Predictions of a model fitted to DFT for known or invented materials.

According to an ML model of a learned potential, amorphous Ge14Si18As14S54 has a density (d) of 2.47 g/cc.
According to an ML model of a learned potential, amorphous Sc46As31Al15Ta8 oxide has a density (d) of 4.14 g/cc.
At the ML model of a learned potential level, S-Ge-As-Ga glass (24 at.% Ge, 20 at.% As and 13 at.% Ga, balance S) shows a density (d) of 3.74 g/cc.
According to an ML model of a learned potential, Ga-Al-Sc-O glass (cation ratio Ga:Al:Sc = 48:47:5) has a density (d) of 3.69 g/cc.
At the ML model of a learned potential level, Te-Ge-Se-Ga glass (29 at.% Ge, 29 at.% Se and 12 at.% Ga, balance Te) shows a density (d) of 4.96 g/cc.
At the ML model of a learned potential level, TaSiYON glass (13.4 at.% Ta, 13 at.% Si, 8.8 at.% Y, 49.3 at.% O and 15.6 at.% N) shows a density (d) of 5.54 g/cc.
According to an ML model of a learned potential, S-Ge-Si-Se glass (37 at.% Ge, 19 at.% Si and 4 at.% Se, balance S) has a density (d) of 2.94 g/cc.
At the ML model of a learned potential level, amorphous Sb26Se74 shows a density (d) of 4.98 g/cc.
According to an ML model of a learned potential, Te-Ge-As-Se-Si glass (26 at.% Ge, 23 at.% As, 11 at.% Se and 8 at.% Si, balance Te) has a density (d) of 4.81 g/cc.
At the ML model of a learned potential level, Te-Se-Si-Ga glass (35 at.% Se, 9 at.% Si and 2 at.% Ga, balance Te) shows a density (d) of 4.85 g/cc.
At the ML model of a learned potential level, gallium(III) oxide glass shows a density (d) of 4.27 g/cc.
At the ML model of a learned potential level, amorphous Si86Ta14 oxynitride with 40% N shows a density (d) of 3.50 g/cc.
According to an ML model of a learned potential, lanthanum aluminum tantalum oxide glass (La<sub>0.47</sub>Al<sub>0.35</sub>Ta<sub>0.18</sub>O<sub>1.68</sub>) has a density (d) of 5.76 g/cc.
According to an ML model of a learned potential, amorphous Sb26Ta22Ga14Te18Se20 has a density (d) of 5.73 g/cc.
At the ML model of a learned potential level, amorphous Ge11Sb11Ga6Si72 shows a density (d) of 4.16 g/cc.
At the ML model of a learned potential level, Se-Ge-As-Te glass (34 at.% Ge, 16 at.% As and 11 at.% Te, balance Se) shows a density (d) of 4.61 g/cc.